Neural-network predictions for materials that may not exist (not calculations).

We ran ML-r2SCAN+rVV10 on intermetallic CrZnBi2 [P6mm, no. 183] and found that its ΔHf is 0.1 eV atom⁻¹.
When a-Ti0.61Si0.39OxNy (N/(N+O) = 0.08) is calculated with ML-r²SCAN (remark: a learned potential made the glass), the formation energy E_f is -2.8 eV atom⁻¹.
We ran ML-r²SCAN on Na2SrCl4 [Cmcm] and found that its estimated Eg is 5.7 eV.
We ran ML-r2SCAN+rVV10 on neutral V_Te in Na2Al3In2Ag3Te8 [P1, no. 1] (Te-rich chemical potentials) and found that its formation energy E_f is 2.2 eV.